Formula & Symmetry & Theory & Absorptive part of the interband relative permittivity at 1.5 eV \\
\hline
ScTa$_{3}$ & P6$_{3}$/mmc & ML-r²SCAN & 27 \\
Ag$_{6}$CaBa$_{2}$ & P6/mmm & ML-r²SCAN & 17 \\